Ti5B2N6 [Cmm2], (201) surface / ML-DFT (r2SCAN) / DFT-r2SCAN adsorption energy of atomic hydrogen -0.49 eV
Mo2NbPd8 [C2/m] / ML-DFT (r2SCAN) / predicted band gap 0.00 eV
monoclinic CdInVF<sub>6</sub> [C2] / ML-r²SCAN+U / average electron effective mass 29 m_e
Pnma La2TiO5(001) on Fm-3m NaF(100) / ML-r²SCAN+rVV10 (remark: this method failed a lab check) / ideal work of separation 0.72 J/m2